Learned estimates of DFT results for real and hypothetical materials

Calculations on 1L-BiOI on a NbC(100) electrode with ML-r2SCAN+rVV10 yield an energy per unit area to separate the interface into unrelaxed slabs of 0.5 J/m2. With ML-r2SCAN+rVV10, we obtain for monolayer MoSi2N4 on Mo(111) an energy per unit area to separate the interface into unrelaxed slabs of 0.5 J/m2. With ML-r2SCAN+rVV10, we obtain for 1L-α-In<sub>2</sub>Se<sub>3</sub> (octahedral In down) on a 1T-TaS<sub>2</sub> electrode an energy per unit area to separate the interface into unrelaxed slabs of 0.3 J/m2. Calculations on 1L-HfSe<sub>2</sub> on a V(110) electrode with ML-r2SCAN+rVV10 yield an energy per unit area to separate the interface into unrelaxed slabs of 2.1 J/m2. Calculations on 1L-PtSe<sub>2</sub> on a TiTe<sub>2</sub> electrode with ML-r2SCAN+rVV10 yield an energy per unit area to separate the interface into unrelaxed slabs of 0.3 J/m2. Calculations on 1L-HfSe<sub>2</sub> on a Ru(11-20) electrode with ML-r2SCAN+rVV10 yield an energy per unit area to separate the interface into unrelaxed slabs of 2.1 J/m2. With ML-r2SCAN+rVV10, we obtain for monolayer Bi2Te3 on VTe2 an energy per unit area to separate the interface into unrelaxed slabs of 0.3 J/m2. Calculations on 1L-SnS on a VN(100) electrode with ML-r2SCAN+rVV10 yield an energy per unit area to separate the interface into unrelaxed slabs of 0.7 J/m2.